Rough figures, taken from calculations and perturbed at random.

The segregation energy (from the interior of Ge) for the GaAs/Ge(110) heterojunction with P replacing an interfacial Ge atom (1.46 × 10¹⁴ atoms per square centimeter), according to approximate r²SCAN, is -0.12 eV.
The upper bound on the migration barrier (in all three dimensions) for Mgᵢ migration in YF₃ (Pnma, orthorhombic, doubly positive), according to approximate r²SCAN, is about 2.57 eV.
For lithium replacing gallium paired with tin replacing gallium (Li_Ga–Sn_Ga) in monoclinic Ga₂O₃, approximate HSE gives the binding energy (positive if they attract) (between neutral defects) as about 3.6 eV.
The approximate r²SCAN data give the transition level above valence band (0/-1) for cadmium replacing gallium paired with cadmium replacing gallium (Cd_Ga–Cd_Ga) in GaN as about 0.16 eV.
Using approximate r²SCAN, we find that the transition level above valence band (+2/+1) for titanium replacing magnesium paired with a magnesium-site vacancy (Ti_Mg–V_Mg) in MgO is about -0.23 eV.
We report the approximate HSE top of the highest hop in which the guest moves for Sn migration by the vacancy mechanism in GaN (P63mc, wurtzite, on Ga's site, paired with a vacancy of Ga, charge -2) as about 0.92 eV.
Note on an interstitial copper atom at the interface of Al₀.₂₅Ga₀.₇₅As grown on (001)-oriented GaAs (0.78 × 10¹⁴ atoms per square centimeter): segregation energy (from the interior of GaAs) with approximate r²SCAN is about -0.10 eV.
With the approximate r2SCAN+rVV10 with HSE06 band edges functional, the conduction offset (film less substrate) for the tetragonal BaTiO₃(100)/trigonal La₂O₃(0001) heterointerface works out to about -2.4 eV.
Using approximate r²SCAN, we find that the migration barrier (in all three dimensions) for indium-vacancy-assisted migration of indium-site calcium in In₂O₃ (Ia3̄, bixbyite, net charge -4) (remark: The guest and the vacancy have formal charges of one sign, so they may repel, and be kept together only by the definition) is about 2.0 eV.
The short answer is that the approximate HSE migration barrier (along [0 0 1]) for Mnᵢ migration in SnO₂ (P4₂/mnm, rutile, doubly positive, unpaired electrons: 5) is 0.4 eV.
Applied to Te in place of Ge or Si at the interface of Si on Si0.75Ge0.25(001) (1.66×10¹⁴ per cm²) (remark: the alloy is an ordered stand-in), approximate r²SCAN gives the energy relative to the main interface site (in place of Ge, in the interior of Si0.75Ge0.25) as about 0.21 eV.
